Predictions of a model fitted to DFT for possibly hypothetical materials:

Within ML-r²SCAN, orthorhombic ZnInFeO4 [Imma] (at 300 K) is found to have a median group velocity of heat-carrying phonons of 3.26 km s⁻¹.

Within ML-r²SCAN, tetragonal Ti2Zn2Ir [I4/mmm] is found to have an rms Fermi velocity ⟨v_F²⟩^(1/2) of 3.94 ×10⁵ m/s.

tetragonal Zr5Ru4Rh [P4/mmm] was studied in ML-r²SCAN, where its reflectance at 450 nm equals 46.0 %.

Within ML-r²SCAN, monoclinic Ba5Pt4LuO15 [C2/m] is found to have a D(EF) with spin-orbit interaction of 0.385 per eV per atom.

Within ML-r2SCAN+rVV10 shifted to the HSE06 gap, orthorhombic Zr2AtBr5 [Amm2] is found to have a RI at 589 nm (along c) of 1.96.

Within ML-r2SCANh, K8Dy2Ag4Te5S4 [C2/c] (remark: 4f moments left out) is found to have a net magnetic moment μ of 0.000 μB/atom.

hexagonal Li2La3TlGe6B2 [P-62m] was studied in ML-r²SCAN, where its worst-axis ρ0λ equals 86 ×10⁻¹⁶ Ω m².

monoclinic SrFe2Sb2O8 [P21/c] was studied in ML-r2SCAN+U, where its Poisson's ratio equals 0.311.